Pt$_{2}$SrIn [P4/mmm] by ML-PBEsol with spin–orbit coupling => ρ(300 K) 13.0 micro-ohm cm